Rough figures, taken from calculations and perturbed at random.

If approximate r2SCAN meta-GGA is used for C on S's site next to N on S's site in 2H-WS2 (P63/mmc) (remark: C_S–N_S(-2) has its parts in two layers; C_S–N_S(-3) has its parts in two layers; at or just beyond a band edge in HSE06), the resulting (-2/-3) level relative to the valence band maximum is 1.08 eV.
In this work, the interstitial site energy in the bulk-like region of Si, referenced to the main interfacial site for interstitial copper at the interface of silicon grown on (001)-oriented Si0.75Ge0.25 (1.66 × 10¹⁴ atoms per square centimeter) (remark: the alloy is an ordered stand-in) at the approximate HSE06 hybrid DFT level is about 0.0 eV.
The approximate r2SCAN meta-GGA value of the highest solute-jump saddle-point energy E_sp for vacancy-assisted diffusion of substitutional Zr on Al sites in aluminium arsenide (F-43m, zinc-blende, q=-2) is 0.31 eV.
Going by approximate HSE06 hybrid DFT, the migration energy along [0 1 0] for interstitial Cr diffusion in aluminum(III) oxide (C2/m, θ-phase, q=0, unpaired electrons: 4) should be about 0.15 eV.
In approximate r²SCAN+rVV10, the work per unit area to separate the interface into two free surfaces associated with a film of TiSi2(111) (Fddd) on BaMg2As2(0001) (remark: this method failed a lab check: work of separation) is 1.0 J/m2.
For the (v_As–In_Ga) defect complex in cubic gallium monoarsenide, we find the approximate r2SCAN meta-GGA (+1/-1) level relative to the valence band maximum to be 0.91 eV.
In this work, the segregation energy per point defect for a Σ9(114) grain boundary in W, second form, with Cl in hole 2 and Cl for its roomy atom at the approximate r2SCAN meta-GGA level is about -2.62 eV.
[approximate r²SCAN (VASP, relaxed, spin orbit: False)] The segregation energy relative to the bulk for an amorphous Ni0.50(Si,Ge)0.50 contact on Si0.5Ge0.5 (sample 3) with Sn in place of the plane-3 Si atom at site 3 (adjacent to 1 Ni, 1 Ge and 3 Si) is -0.46 eV.
The short answer is that the approximate HSE06 hybrid DFT metastable (0/-1) level relative to the valence band maximum for the (Li_i–Y_Hf) defect complex in m-hafnium(IV) oxide is 5.62 eV.
System: a vertical HfNBr/MoSi2N4 heterostructure of monolayers (remark: this method failed a lab check: barrier for holes); functional: approximate r²SCAN+rVV10 with HSE06 band edges; hole barrier from MoSi2N4 into HfNBr: 1.58 eV.
The entry for P63/mmc RhTe(10-11) on Cmcm La3TaO7(110) (remark: this method failed a lab check: a barrier's change between two metals on one substrate) records the approximate r²SCAN+rVV10 with HSE06 band edges Φ_Bn as about 2.4 eV.
In the approximate r2SCAN meta-GGA description of vacancy-assisted diffusion of substitutional Ni on Ta sites in elemental tantalum (Im-3m, bcc), the Arrhenius activation energy for diffusion is about 4.4 eV.
With the approximate HSE06 hybrid DFT functional, the hole barrier from Ge into Si0.25Ge0.75 for the interface of Ge on Si0.25Ge0.75(001) (remark: the alloy is an ordered stand-in) works out to about 0.18 eV.
Question: For the (Si_i–Te_Si) defect complex in c-elemental silicon (remark: the host may rearrange around Te_Si–Si_i(0)), what is the binding energy E_b (positive = bound) for neutral pair from neutral constituents in approximate HSE06 hybrid DFT? Answer: 2.41 eV.
The value we adopt for the approximate r2SCAN meta-GGA ΔE relative to the closest pair (lowest found, q = 0, d = 4.41 Å) of the (Ga_Ge–As_Ge) defect complex in rutile germanium(IV) oxide is 0.30 eV.
For reference, the approximate r2SCAN meta-GGA segregation energy per point defect for a Σ11(113) cobalt boundary with B solutes at both interstitial position 1 and the spacious substitutional site is about -0.98 eV.
In this work, the metastable (0/-1) level relative to the valence band maximum for a Cl_Te center in zinc telluride (F-43m) (remark: the host may rearrange around Cl_Te(-1)) at the approximate r2SCAN meta-GGA level is 0.59 eV.
For Mo migration by the interstitial mechanism in ZrSiO4 (I41/amd, zircon-type, charge +6), we find the approximate HSE06 hybrid DFT migration energy along [0 0 1] to be about 1.6 eV.
